Neural-network predictions for possibly hypothetical materials:

When ZrTa$_2$Rh$_3$ (space group P4/mmm) is calculated with ML-r2SCAN meta-GGA, the elastic modulus c$_{11}$ is 308 GPa.